ML estimates for known or invented materials (not first-principles results).

FeV3Be6Sr6O21 [P-1]; ML-r2SCAN; formation enthalpy: -2.92 eV/atom